Crystal & Symmetry & Method & Refractive index at 589 nm (along c) \\
\hline
TiTa3(PO4)6 & R3 & ML-r2SCAN shifted to the HSE06 gap & 1.70 \\
Cu5Ca5Sb2As3S15 & R3, No. 146 & ML-r2SCAN shifted to the HSE06 gap & 2.84 \\
LiSiInO4 & Imma & ML-r2SCAN shifted to the HSE06 gap & 1.79 \\
SnCrRa2O6 & I4/mmm, No. 139 & ML-r2SCAN+U shifted to the HSE06 gap & 2.36 \\
C3H9Al3Cl9N3Si3 & R3c, No. 161 & ML-r2SCAN+rVV10 shifted to the HSE06 gap & 1.66 \\
HfSe3 & Cmcm, No. 63 & ML-r2SCAN+rVV10 shifted to the HSE06 gap & 3.51 \\
Sr2NH & R-3m, No. 166 & ML-r2SCAN+rVV10 shifted to the HSE06 gap & 2.40 \\
SnCd5Cs3Ge6Br27 & P3m1, No. 156 & ML-r2SCAN+rVV10 shifted to the HSE06 gap & 2.30 \\
K3Ta3Se4S2 & P-62m, No. 189 & ML-r2SCAN+rVV10 shifted to the HSE06 gap & 3.01 \\
TaMn2LiF8 & I-4m2, No. 119 & ML-r2SCAN shifted to the HSE06 gap & 1.59 \\
La3Tl2KF12 & R-3m, No. 166 & ML-r2SCAN shifted to the HSE06 gap & 1.64 \\
Nd3O4Br & Cmcm & ML-r2SCAN+U shifted to the HSE06 gap & 1.95 \\
HfAg2H6 & R-3, No. 148 & ML-r2SCAN+rVV10 shifted to the HSE06 gap & 2.56 \\
WSr2CaN4 & I2_12_12_1, No. 24 & ML-r2SCAN shifted to the HSE06 gap & 2.38 \\
RuK2LiCl6 & P-3m1, No. 164 & ML-r2SCAN+rVV10 shifted to the HSE06 gap & 1.89 \\
UHgRbTe3 & Cmcm, No. 63 & ML-r2SCAN+rVV10 shifted to the HSE06 gap & 3.02 \\